tetragonal CoCu$_5$ (P4/mmm, #123) was studied in ML-r2SCAN, where its resistivity–mean free path product along the best axis equals 7.8 ×10⁻¹⁶ Ω m².